trigonal KNa11Rh6F36 (space group #150) by ML-DFT (r2SCAN) => bulk modulus of elasticity 34 GPa